Surrogate-model predictions

1. β-Ga$_2$O$_3$ [C2/m], pair made of a Re substitutional on Ga and a vanadium interstitial: ML-estimated HSE06 (remark: shallow levels aren't counted) transition level (+4/+3) above E$_v$ 1.73 eV